Properties predicted by machine learning for possibly hypothetical materials (not simulated directly):

With ML-PBEsol, we obtain for monoclinic Pt8Fe in C2/m, #12 a shear modulus μ of 83 GPa.